triclinic Sc2SiO4(CO3) (P-1, No. 2)
functional: ML-r²SCAN shifted to the HSE06 gap
estimated blueshift of the absorption onset from the bandgap: 0.122 eV